Machine-learning estimates, not calculations

| formula | case | theory | result |
|---|---|---|---|
| monoclinic Ga2O3 | P_Ga–Ca_Ga pair | surrogate HSE06 hybrid DFT | binding energy (energy released on pairing) for Fermi level at the host's own trapped hole's level 0.39 eV |
| ferroelectric orthorhombic HfO2 | Cr_i–Si_Hf pair | ML-HSE06 hybrid DFT | binding energy (energy released on pairing) for (Si_Hf–Cr_i)^+2 from Si_Hf^0 + Cr_i^+2 1.43 eV |